Estimates, from a fitted model

For each compound: ML-estimated ε_0; ML-estimated Debye temperature [K]; ML-estimated total thermal conductivity [W/(m K)]
DyVSe4 (I41/amd) | 13.7 203 1.83
Gd0.98Sc0.02VO4 | 11.1 402 8.0
EuY2O4 | 16.8 420 2.92
Sr3SnPdO6 | 12.4 412 1.74
MgMnV3AsO12 | 9.9 470 2.48
Ca4HoFe3O10 | 19.3 474 3.74
KFeSe2O6 | 10.2 287 2.28
Ba3MnV2O9 | 17.0 366 1.92
Ba5P2Nb2O15 | 13.9 339 1.54
YbTiSbO6 | 22.0 498 4.91
O3TbTl | 17.0 317 3.08
BaO6Pr2Ru | 23.1 349 1.73
CaTiSnO5 | 40.2 492 3.41
TlSF (P21/c, monoclinic) | 20.0 150 0.72
manganese(IV) fluoride | 5.5 315 2.69
Ba5Nb2Se15Ta2 | 29.8 185 0.403
Sr4YB3O10 | 10.5 428 1.60
Mg3As2O8 (Cmce) | 7.1 544 5.1
Sb0.12Y0.88VO4 | 10.9 466 7.4
BCeGeO5 | 10.9 510 3.60
AgCaFeO3 | 15.7 361 3.17
Sr12NiB2Pd4O24 | 11.7 380 1.65
Ga1.2Sr2.7RuO7.26S0.05 | 17.8 424 2.44
Gd3LaO6 | 20.1 370 2.18
TlSN (R3m, rhombohedral) | 16.8 135 1.20
K4Rb3Ca2BiO7 | 11.0 264 0.81
Ba2YbCe0.018Ta0.05Nb0.95O6.04 (Fm-3m, cubic) | 34.9 399 3.00
Sr3CaSb2O9 | 14.2 454 2.03
CsK3O4Pb | 9.1 204 1.04
Cs2AsH3O5 | 6.5 192 0.86
ErGaO3 (R-3c) | 17.7 503 5.8
Ti0.9V0.1O2 (C2/m, monoclinic) | 71 678 4.15